Estimated by a model fitted to DFT

[ML-r²SCAN+rVV10] RaF2(111) grown on Bi2O2Se(101): work of separation = 0.74 J/m²
[ML-r²SCAN+rVV10] PdCu3(100) grown on ZrIr3(100): work of separation = 4.19 J/m²
[ML-r²SCAN+rVV10] CoSn2(110) grown on ThCu2P2(0001) (remark: this method failed a lab check: work of separation): work of separation = 1.04 J/m²
[ML-r²SCAN+rVV10] Bi2SiO5(100) grown on SrSb2O6(10-12): work of separation = 1.81 J/m²
[ML-r²SCAN+rVV10] LiCl(110)/Pt(001) interface (remark: this method failed a lab check: a work of adhesion's change between two substrates): work of separation = 0.71 J/m²
[ML-r²SCAN+rVV10] AlTi4N3(0001) grown on PbSe(100) (remark: this method failed a lab check: work of separation): work of separation = 3.11 J/m²
[ML-r²SCAN+rVV10] ZrSi2(010) grown on V3Si(100): work of separation = 4.3 J/m²
[ML-r²SCAN+rVV10] MnPt(001) grown on CoAl2O4(100) (remark: this method failed a lab check: work of separation): work of separation = 2.74 J/m²
[ML-r²SCAN+rVV10] Y2SiO5(001)/In(101) interface (remark: this method failed a lab check: a work of adhesion's change between two substrates): work of separation = 0.76 J/m²
[ML-r²SCAN+rVV10] Pm-3m YAg(111) on Pm-3m CoAl(110): work of separation = 2.69 J/m²
[ML-r²SCAN+rVV10] Ca3BiN(110) grown on KTaO3(110): work of separation = 0.94 J/m²
[ML-r²SCAN+rVV10] MgO2H2(0001) grown on Y2Si2O7(010): work of separation = 1.29 J/m²
[ML-r²SCAN+rVV10] CsAu(110) grown on NaH(100): work of separation = 0.3 J/m²
[ML-r²SCAN+rVV10] CoSn(0001) grown on Mo2C(010): work of separation = 4.56 J/m²
[ML-r²SCAN+rVV10] MnIr(101) grown on Rh(111): work of separation = 5.17 J/m²
[ML-r²SCAN+rVV10] Pb(100) grown on BaTiF6(10-10) (remark: this method failed a lab check: work of separation): work of separation = 0.24 J/m²
[ML-r²SCAN+rVV10] CuInSe2(101) grown on Ba2ZnO3(010): work of separation = 0.53 J/m²
[ML-r²SCAN+rVV10] CoSi2(111) grown on HoRh(111): work of separation = 3.86 J/m²
[ML-r²SCAN+rVV10] Cr(110) grown on Cs2P3(111) (remark: this method failed a lab check: work of separation): work of separation = 1.5 J/m²
[ML-r²SCAN+rVV10] NdTe(100) grown on PbSe(110) (remark: this method failed a lab check: work of separation): work of separation = 0.76 J/m²
[ML-r²SCAN+rVV10] Pnma HfSi(110) on Fm-3m Ni(100): work of separation = 3.98 J/m²
[ML-r²SCAN+rVV10] InS(100) grown on perovskite CaSnO3(010): work of separation = 0.84 J/m²
[ML-r²SCAN+rVV10] InN(10-10) grown on ZnWO4(110): work of separation = 2.25 J/m²
[ML-r²SCAN+rVV10] Ti2GaC(0001) grown on Ra(110): work of separation = 1.66 J/m²
[ML-r²SCAN+rVV10] Cu3Ge(100) grown on Cr(110): work of separation = 3.32 J/m²
[ML-r²SCAN+rVV10] α-W(110) grown on RbTmO2(10-14) (remark: this method failed a lab check: work of separation): work of separation = 1.35 J/m²
[ML-r²SCAN+rVV10] PrCd(110) grown on Nb3Au(100): work of separation = 2.76 J/m²
[ML-r²SCAN+rVV10] CaZnF4(001) grown on NaMgF3(010): work of separation = 1.31 J/m²
[ML-r²SCAN+rVV10] TiB(001) grown on In6S7(001) (remark: this method failed a lab check: work of separation): work of separation = 2.44 J/m²
[ML-r²SCAN+rVV10] NiGe(111)/Ir(111) interface (remark: this method has passed no lab check, and failed one on pairs that react): work of separation = 3.72 J/m²
[ML-r²SCAN+rVV10] Cr3C2(001) grown on tetragonal BaTiO3(110) (remark: this method failed a lab check: work of separation): work of separation = 2.22 J/m²
[ML-r²SCAN+rVV10] V2GaC(0001) grown on ScTaO4(010) (remark: this method failed a lab check: work of separation): work of separation = 2.03 J/m²